Machine-learning estimates, not calculations

Compound  Theory  Work of separation (WoS) [J m-2]
cubic ThRh$_{3}$(110) deposited on cubic platinum(110)  estimated r2SCAN+rVV10  5.32
tungsten(100) (Im$\bar{3}$m) deposited on cubic iridium(111)  estimated r2SCAN+rVV10  6.16
cubic LuRh$_{2}$(100) deposited on cubic iron(110)  estimated r2SCAN+rVV10  3.87
rhombohedral copper indium oxide (11$\bar{2}$0) deposited on tetragonal magnesium hydride (110)  estimated r2SCAN+rVV10  1.09